Estimates for ideal, clean interfaces

{"formula": "film of Mo (110) on W2B (101) (CuAl2 structure)", "xc": "ML-estimated r2SCAN+rVV10", "remark": "this method has passed no lab check, and failed one on pairs that react", "interfacial work of separation [J/m2]": 5.49}
{"formula": "cubic Cs2PtCl6 (100)/monoclinic HfZrO4 (001) [ferroelectric hafnia (100)] interface", "xc": "ML-estimated r2SCAN+rVV10", "interfacial work of separation [J/m2]": 0.24}